Machine-learning estimates, not calculations

When the beryllium–nitrogen complex (Be_{Hf}–N_{i}) in monoclinic HfO2 (P2_1/c, monoclinic) is calculated with ML-estimated HSE06 hybrid DFT, the association energy (Fermi energy at mid-gap, > 0 is attractive) is 1.63 eV.

When the aluminum–vacancy complex (Al_{O}–v_{Al}) in θ-Al2O3 (C2/m, monoclinic) is calculated with ML-HSE06 hybrid DFT, the association energy (Fermi energy at the conduction band edge, > 0 is attractive) is -0.23 eV.

We ran ML-predicted HSE06 hybrid DFT on the boron–germanium complex (B_{C}–Ge_{Si}) in zincblende SiC and found that its association energy ((B_{C}-Ge_{Si})^{+} from B_{C}^{+} + Ge_{Si}^{0}, > 0 is attractive) is 0.19 eV.